| Compound | Method | Remark | Electron barrier from the first layer into the second [eV] |
|---|---|---|---|
| AgTaO3/NaNbxSb1−xO3 (x = 0.75) heterostructure, (001) orientation, at the in-plane lattice constant of LaAl0.75Sc0.25O3 | an ML model of a dielectric-dependent hybrid with spin–orbit coupling | this method failed a lab check | -0.31 |